These calculated values have been blurred a little, so none is exact.

In this work, the interfacial segregation energy relative to bulk Al₀.₂₅Ga₀.₇₅N for the Al₀.₂₅Ga₀.₇₅N/GaN(0001) heterojunction with an interfacial Sb_N defect (2.85×10¹⁴ per cm²) at the approximate DFT-HSE06 level is -0.44 eV.
The predicted interfacial segregation energy relative to bulk Al₀.₂₅Ga₀.₇₅As for Sb in place of As at the interface of Al0.25Ga0.75As on GaAs(001) (1.56×10¹⁴ per cm²), using approximate DFT-HSE06, is -0.05 eV.
Checked the approximate DFT-r2SCAN interfacial segregation energy relative to bulk Si₀.₇₅Ge₀.₂₅ for interstitial hydrogen at the interface of Si₀.₇₅Ge₀.₂₅ grown on (001)-oriented silicon (0.84×10¹⁴ per cm²) (remark: the alloy is an ordered stand-in) and got -0.10 eV.
According to approximate DFT-HSE06, the solute segregation energy ΔE_seg referenced to a bulk-like site in Si for Sb replacing Ge or Si at the interface between Ge and the Si(001) substrate (1.69×10¹⁴ per cm²) equals -0.01 eV.
